These calculated values have been blurred a little, so none is exact

Substitutional Zn on the Ga site and a single Sn atom replacing Ga on neighbouring sites in crystalline InGaZnO4, with Ga and Zn ordered in rows was studied in approximate HSE06, where its neutral complex dissociation energy equals 2.83 eV. Si on Al's site next to a vacancy of O in α-Al2O3 was studied in approximate HSE06 (remark: Si_Al–v_O can rearrange into a lower defect), where its binding energy for Si_Al(+1) + v_O(0) → Si_Al–v_O(+1) equals -0.01 eV. The Be_Ga-Be_Ga complex in wurtzite GaN was studied in approximate HSE06, where its neutral-state association energy equals 0.57 eV. Within approximate HSE06, a B_Si substitution next to an extra, interstitial H atom in 3C-SiC is found to have a binding energy (positive if they attract) (B_Si(-1) + H_i(+1) → B_Si–H_i(0)) of 2.38 eV. Cu at an interstitial site directly beside the Y_Hf substitutional defect in m-HfO2 was studied in approximate HSE06, where its stabilization energy of the pair in Y_Hf(-1) + Cu_i(+1) → Y_Hf–Cu_i(0) equals 0.07 eV. Substitutional Ca on the Zr sublattice paired with Cl replacing an O atom in monoclinic ZrO2 [P21/c] was studied in approximate HSE06 (remark: the host may rearrange around Ca_Zr–Cl_O(+3); Ca_Zr–Cl_O(+3) may not be converged; the host may rearrange around Ca_Zr(0); the host may rearrange around Cl_O(+3)), where its reaction energy gain for Ca_Zr(0) + Cl_O(+3) → Ca_Zr–Cl_O(+3) equals 0.83 eV. The V_Al-V_N complex in wurtzite AlN was studied in approximate HSE06 (remark: v_Al can rearrange into a lower defect), where its binding energy (positive if they attract) (v_Al(-1) + v_N(+1) → v_Al–v_N(0)) equals 2.99 eV. Within approximate HSE06, the Mo_In-Si_In complex in bixbyite In2O3 is found to have a binding energy with the Fermi level at the conduction band's bottom of -0.03 eV. Within approximate HSE06, substitutional Mg on the Si site in the first coordination shell of the Ge_Si substitutional defect in alpha-quartz SiO2 [P3221] is found to have an equilibrium binding energy at the conduction band's bottom of -0.09 eV. A nearest-neighbor pair of a Mg_Ti substitution and substitutional Al on the Ti sublattice in anatase TiO2 [I41/amd] was studied in approximate HSE06, where its binding energy when E_F lies at mid-gap equals -0.09 eV. Within approximate HSE06, As on Ge's site next to Bi on Ge's site in diamond-cubic Ge [Fd-3m] is found to have an energy gain upon As_Ge(+1) + Bi_Ge(+1) + 2 e⁻ → As_Ge–Bi_Ge(0) of -0.5 eV. Within approximate HSE06, Hf on Ga's site next to Ti on Ga's site in β-Ga2O3 is found to have a binding energy associated with Hf_Ga(+1) + Ti_Ga(0) → Hf_Ga–Ti_Ga(+1) of -0.16 eV.